{"formula": "Nb₃W₃Mo₂", "sg": "Immm", "xc": "ML-DFT-r2SCAN", "ρ(300 K) [μΩ·cm]": 4.8}
{"formula": "CaMgSn₂O₆", "sg": "P4/mmm", "xc": "ML-DFT-r2SCAN", "predicted VBM–CBM gap [eV]": 2.11}
{"formula": "TlAl₇Mo₇InSb₈O₄₈", "sg": "C2", "xc": "ML-r²SCAN+U", "shear modulus of elasticity [GPa]": 86}
{"formula": "BaMnBiPSe₅S₂", "sg": "P-1", "xc": "ML-r²SCAN+rVV10", "heat of formation [eV atom⁻¹]": -0.88}
{"formula": "SiGe (25% Ge)/AlAsP (62.5% P) heterostructure, strained to GaAs (001)", "xc": "ML-HSE06 + spin-orbit coupling", "remark": "this method failed a lab check", "CBO (AlAs₀.₃₇₅P₀.₆₂₅ relative to Si₀.₇₅Ge₀.₂₅) [eV]": 0.18}
{"formula": "amorphous Fe74Al13K13 oxide", "xc": "ML-r²SCAN with HSE06's shift", "remark": "a learned potential made the glass; this method failed a lab check", "predicted Tauc gap energy E_T [eV]": 3.95}
{"formula": "Ni2V2O7", "sg": "P21/c", "case": "neutral O vacancy, O-rich", "xc": "ML-DFT-r2SCAN", "formation energy [eV]": 4.12}
{"formula": "NiSiTeO₆ (0001)", "sg": "P-31c", "xc": "ML-r²SCAN+U", "valence band maximum below the vacuum level [eV]": 6.95}
{"formula": "SrCaCdAsP (110)", "sg": "Cmc2₁", "xc": "ML-r²SCAN+rVV10", "valence band maximum below the vacuum level [eV]": 3.65}
{"formula": "Dy₂Cu₁₂Ga₅", "sg": "R-3m", "xc": "ML-DFT-r2SCAN", "Drude plasma frequency [eV]": 4.11}
{"formula": "Ca₂Mg₃La", "sg": "R-3m", "xc": "ML-DFT-r2SCAN", "Drude plasma frequency [eV]": 3.19}
{"formula": "AgInTeS", "sg": "Cc", "case": "at 300 K", "xc": "ML-r²SCAN+rVV10", "κ_lat without phonon-isotope scattering [W m⁻¹ K⁻¹]": 0.83}
{"formula": "Li₃CuO₃", "sg": "P4₂/mnm", "xc": "ML-DFT-HSE06", "predicted VBM–CBM gap [eV]": 2.98}
{"formula": "amorphous Hf64Al22W14 oxide", "xc": "ML-DFT-r2SCAN", "remark": "a learned potential made the glass", "ε(0)": 15.4}
{"formula": "Er₃Mg₄Tl₄", "sg": "Immm", "xc": "ML-DFT-r2SCAN", "ρ(300 K) [μΩ·cm]": 32.1}
{"formula": "amorphous Sc39Si34Ta27 oxide", "xc": "an ML model of a learned potential", "specific mass [g/cm³]": 4.42}
{"formula": "Nb₁₂TeO₃₃", "sg": "C2/c", "xc": "ML-DFT-r2SCAN", "effective mass of electrons [m₀]": 0.94}
{"formula": "glassy Sc₂O₃–SrO–SiO₂ (41.8 mol% Sc₂O₃, 38.3 mol% SrO, 19.9 mol% SiO₂)", "xc": "ML-DFT-HSE06", "remark": "a learned potential made the glass", "predicted E_gap (incl. tail states) [eV]": 5.08}
{"formula": "V₂Te₂O₁₁", "sg": "Amm2", "xc": "ML-DFT-r2SCAN", "predicted VBM–CBM gap [eV]": 1.64}
{"formula": "WSeF12", "sg": "Fdd2", "case": "(010) surface", "xc": "ML-r²SCAN+rVV10", "valence band maximum below the vacuum level [eV]": 10.27}
{"formula": "K₂PbZn₂S₄", "sg": "C2/m", "xc": "ML-r²SCAN+rVV10", "hole eff. mass [m₀]": 1.00}
{"formula": "LaGaAlN₃", "sg": "Cc", "case": "Ga_N center", "xc": "ML-DFT-HSE06", "remark": "further charges may be stable", "trap level E_t − E_v (0/-1) [eV]": 2.36}
{"formula": "CoSi₂(111)/single-layer WSi₂N₄ junction", "xc": "ML-r²SCAN+rVV10 with HSE06 band edges", "remark": "this method failed a lab check", "electron Schottky barrier [eV]": 1.93}
{"formula": "AlMgInS₄", "sg": "Imma", "case": "300 K", "xc": "ML-DFT-r2SCAN", "κ_lat without phonon-isotope scattering [W m⁻¹ K⁻¹]": 7.2}
{"formula": "P-4m2 InGaSb2(100) [zincblende (110)] on Fd-3m Ge(111)", "xc": "ML-r²SCAN+rVV10 with HSE06 band edges", "VBO (InGaSb₂ relative to Ge) [eV]": -0.19}
{"formula": "glassy Hf₀.₆₅Al₀.₂₆Mg₀.₀₉O₀.₇₆N₀.₆₈", "xc": "ML-r²SCAN+rVV10", "remark": "a learned potential made the glass", "gravimetric density [g/cm³]": 8.12}
{"formula": "Fe₃CrMo₂O₁₂", "sg": "P-1", "xc": "ML-r²SCAN+U", "predicted VBM–CBM gap [eV]": 1.90}
{"formula": "Sr3Pt3Sn", "sg": "Cmcm", "xc": "ML-DFT-r2SCAN", "heat of formation [eV atom⁻¹]": -0.89}
{"formula": "Ir₃Cu", "sg": "Pm-3m", "xc": "ML-DFT-r2SCAN", "incompressibility [GPa]": 310}
{"formula": "Na₃Ti₃AgRhO₁₆", "sg": "C2/c", "xc": "ML-r²SCAN+U", "remark": "without LO-TO splitting", "top zone-centre optical mode [1/cm]": 905}
{"formula": "Ta₄SeTe₈", "sg": "Pbam", "xc": "ML-DFT-r2SCAN", "heat of formation [eV atom⁻¹]": -0.47}
{"formula": "NiPdGe₄", "sg": "I222", "xc": "ML-DFT-PBEsol", "heat of formation [eV atom⁻¹]": -0.17}